Zr3Sr on amorphous ZrO2 / ML-r2SCAN (remark: a learned potential made the glass; this method failed a lab check) / effective work function of the metal on the dielectric: 3.5 eV
amorphous Zn57In43 oxide / ML-r2SCAN (remark: a learned potential made the glass) / static k value: 14
monoclinic Na₂ZnPbSn₄ (Cc, No. 9) / ML-HSE06 / ε_inf: 23
Sn(100) on Ti-ended TiB2(0001) (aluminium diboride structure) / ML-r²SCAN+rVV10 (remark: this method failed a lab check) / work of interfacial separation per unit area: 3.5 J/m2
NaCu2F5 (P21/m) / ML-r²SCAN+U / formation energy: -2.2 eV atom⁻¹
WN/CdSe(0001) / ML-r²SCAN with HSE06 band edges (remark: this method failed a lab check) / Schottky barrier height for electrons: -0.3 eV
hexagonal BaZn₂In₆O₁₂ (P6̄, No. 174), (112̄1) facet / ML-r2SCAN / surface energy: 1.2 J/m2
tetragonal CuInSe₂(110) covered by cubic LaPd₃(110) / ML-r²SCAN+rVV10 with HSE06 band edges (remark: this method failed a lab check) / Schottky barrier height for electrons: 0.0 eV
amorphous Hf45La32Si15Al8 oxide / ML-r²SCAN with HSE06's shift (remark: a learned potential made the glass; this method failed a lab check) / predicted Tauc bandgap E_g: 5.7 eV
Co–B–C glass (50 at.% Co, 43 at.% B and 7 at.% C) / ML-r2SCAN (remark: a learned potential made the glass) / mass per unit volume: 7.3 g cm⁻³
tetragonal MgNiTe₄Pt₄Se₄ (P4̄m2, No. 115) / ML-r²SCAN+rVV10 / orientation-averaged linear expansion coefficient α(300 K): 7 10⁻⁶/K
monoclinic MnGe₂(BO₃)₂ (C2/m, No. 12) / ML-r²SCAN+U+rVV10 (remark: without LO-TO splitting) / top zone-centre optical mode: 1395 cm^-1
Ag3HoSb2 (P-3m1), (10-10) surface / ML-r2SCAN / surface energy: 0.7 J/m2
amorphous Ta87Ti13 / ML-r2SCAN (remark: a learned potential made the glass) / mass per unit volume: 14.8 g cm⁻³
rhombohedral BaSnO₃ (R3̄, No. 148), (0001) facet / ML-r2SCAN / ionization potential (IP): 3.3 eV
orthorhombic TlCrS₃ (Pnma, No. 62), (001) facet, from the bulk band edges / ML-HSE06 / ionization potential (IP): 5.4 eV
trigonal CaHgNi₂O₄ (P3̄m1, No. 164) / ML-r²SCAN+U / bulk modulus B_0: 134 GPa
amorphous Zn39Ga31Se16Ge14 oxide / ML-r2SCAN (remark: a learned potential made the glass) / static k value: 11
Ag(111) deposited on antifluorite-structured Na₂O(111) / ML-r²SCAN+rVV10 with HSE06 band edges / Schottky barrier height for electrons: 2.5 eV
orthorhombic Ra₃Cr₂O₆N₂ (Cmmm, No. 65) / ML-r2SCAN / hole mass: 4 mₑ
Si₀.₄₄B₀.₄₃Al₀.₁₃Ox glass / ML-r²SCAN with HSE06's shift (remark: a learned potential made the glass; this method failed a lab check) / predicted Tauc bandgap E_g: 7.6 eV
monoclinic Cu₅Nb₂ (C2/m, No. 12), Nb–Cu antisite pair, charge: 0 / ML-r2SCAN / E_f (close antisite pair): 1.3 eV
Zn6BMoN7 (P4/mmm) / ML-r2SCAN / hole mass: 0.8 mₑ
tetragonal BeSiS₃ (I4̄2d, No. 122), point defect Bi_S, Δμ at the growth limit of lowest defect ΔH_f / ML-r²SCAN+rVV10 with HSE06 band edges (remark: further charges may be stable) / formation energy with the Fermi level at midgap: 2.4 eV